Rough figures, taken from calculations and perturbed at random

Calculations on the Li_{i}-S_{O} associate in monoclinic hafnia with approximate HSE06 (remark: some electrons of S_O–Li_i(0) may be the host's own; some electrons of S_O–Li_i(-1) may be the host's own; a level of S_O–Li_i may be missing) yield a (−/0) acceptor level above the valence band of 5.53 eV.
Calculations on the Y_{La}-Ge_{La} associate in hexagonal lanthana with approximate HSE06 (remark: Ge_La–Y_La(-1) has rearranged away from the named sites; the host may rearrange around Ge_La–Y_La(-1); the host may rearrange around Ge_La–Y_La(-3)) yield a (3−/−) transition level above the valence band of 4.11 eV.
Calculations on the V_{O}-Ga_{Zr} associate in m-zirconium dioxide with approximate HSE06 yield a (2−/−) double acceptor level above the valence band of 5.08 eV.
Calculations on the Sc_{Ga}-As_{N} associate in gallium(III) nitride with approximate HSE06 yield a (+/2+) double donor level above the valence band of -0.15 eV.